Estimates, from a fitted model

For each compound: ML-estimated volume per atom [Å³]; ML-estimated rigidity [gigapascals]; ML-estimated ΔH_f [eV/atom]
EuP2Pd4: 16.54, 39.4, -0.85
BaAuNO: 19.50, 19.3, -1.07
Ni13Sn8As3: 15.38, 54, -0.33
Sr3Sb4S4: 28.0, 22.1, -1.29
Sr14Ga4Cu2N7: 24.2, 27.5, -0.63
BaCSIN: 27.1, 9.4, -1.04
Na4Sn2S5: 23.7, 14.9, -1.00
NdMgB5O10: 9.33, 78, -3.00
Na0.97K0.03F: 12.73, 29.3, -2.99
Sr8Al7.46Cu4.96Sn0.6Ge32.76Au0.1: 21.2, 37.5, -0.35
Ge9H5ClPO2: 17.89, 15.2, -0.35
MnFe(AsO4)2: 12.45, 41.0, -1.63
C6H4BrI: 14.74, 4.98, 0.08
Cs2K2BaSb2F16: 17.92, 11.5, -2.99
YPd2: 18.25, 46.4, -0.85
Na2P2H19C3IO12: 10.30, 9.6, -1.16
MgCuH3ClO3: 10.74, 23.8, -1.49
LaBiSe: 29.2, 31.5, -1.55
SBH4ClO4: 10.90, 12.2, -1.26
Ce2Se7F2O17: 15.31, 21.9, -1.69
Ba5Au2O8: 17.77, 37.5, -2.17
KScCO3F2: 13.72, 26.0, -2.87
LuMn4O3N12: 13.86, 24.5, -0.43
orthorhombic AgSbSCl2 (space group Cmcm): 24.2, 11.8, -0.62
ZnGa2Ge2O8: 13.18, 36.7, -2.06
O28Cl16F6PS4: 17.80, 5.4, -0.66
Si0.9Ni0.1C: 10.65, 148, -0.26
Sr0.2Ba1.8CoO2Zn2S2: 18.49, 36.9, -1.80
Rb2TlYbCl6: 33.0, 8.7, -2.15
orthorhombic Ba7Fe2S2O7 (space group P2_12_12_1): 21.3, 28.0, -2.52
Rb3B2I9: 41.5, 4.06, -0.82
FeP2F12: 13.23, 10.5, -2.71